Predictions of a model fitted to DFT for known or invented materials (not simulated directly).

formula	space group	theory	remark	result
ScPd contact to InAlP2(001)	-	ML-r²SCAN	-	interface energy -0.22 J/m²
Fm-3m La(111) on F-43m NbFeSb(110)	-	ML-r²SCAN+rVV10 with HSE06 band edges	this method failed a lab check	electron barrier 0.56 eV
Ag2Mn(BO3)2	#8	ML-r²SCAN+U and HSE06	-	static dielectric constant 11.1
PtGe2 contact to c-BN(110)	-	ML-r²SCAN	-	interface energy 3.73 J/m²